Surrogate-model predictions for known or invented materials

Mg5Mo3Pt30C2 in P4/mmm by ML-r²SCAN → elastic constant (C66) 115.5 GPa